Approximate values: calculated results with some random noise added.

According to approximate HSE06 hybrid DFT, the metastable (+2/+1) level's depth below the conduction band minimum for a complex of hafnium replacing aluminum and an oxygen vacancy defect in theta-Al2O3 equals about 4.78 eV.
Estimated relative energy of the most stable configuration found at 5.44 Å separation (q = 0, closest pair set to zero) for As on Te's site next to In on Cd's site in zinc-blende CdTe (F-43m) (approximate r2SCAN meta-GGA): about 0.5 eV.
[approximate r2SCAN meta-GGA] The interface segregation energy with respect to a bulk-like site in Al0.25Ga0.75As for substitutional Mg on the Al or Ga site at the Al0.25Ga0.75As/GaAs(001) heterointerface (areal density 0.78 × 10¹⁴ cm⁻²) is about -0.09 eV.
Entry for a complex of chlorine replacing sulfur and sodium replacing zinc in zinc-blende ZnS (No. 216): approximate HSE06 hybrid DFT Eb (p-type limit, EF = Ev, positive means attraction) = about 0.78 eV.
Checked the approximate r2SCAN (VASP, on a learned potential's structure, grain ang: 14, mesh ang: 32, relaxed ang: 10) grain boundary segregation energy per defect for a Σ5(210) grain boundary in Ir with S for its roomy atom and got -2.47 eV.
